Estimates, from a fitted model

Correction: the ML-estimated work function of Ge2Sm2Te5 is 4.51 eV.
The ML-estimated work function Φ of Cl8N9, for what it's worth, is 5.29 eV.